Estimates, from a fitted model

Table. ML-estimated band gap [electronvolts].
ZnInAlTe₄ is 1.8
Mg2.9Sr0.1SbN is 1.1
Hg₄WN₄Br₂ is 2.1
Dy0.92Ga0.08SI is 3.0
BaHB₅O₉ is 5.7
Rb2Ag2Ge0.3Si0.7S4 is 2.9
Ni₇Te₆Br₂O₁₈ is 3.2
Na3Re0.1Mo0.9ClO4 is 4.1
orthorhombic HoCr₀.₉₉W₀.₀₁O₃ [Pnma, #62] is 3.2
Cs2SeBr6 is 2.2
BaY2Se4 is 2.3
Sb0.77In1.23Se3 is 1.3
ClScSe1.8S0.2O6 is 4.9
SnS₀.₉₈Te₀.₀₂ is 1.1
MnN5H8C2Br3 is 3.8
K₄MgAs₂ is 1.1
Rb₂VBr₃O₁₁ is 2.9
Li₄PtO₃ is 2.9
VAg3Te4 is 0.61
Ti₂CuAs₂O₁₀ is 2.7
AgGe2SbS6 is 2.0
Ba₀.₀₁Zn₀.₉₉GeAs₂ is 1.1
tetragonal BaSr₂Hf₂O₇ [I4/mmm, #139] is 5.3
cubic CdFe₀.₈Ga₁.₂O₄ [Fd3̄m, #227] is 2.2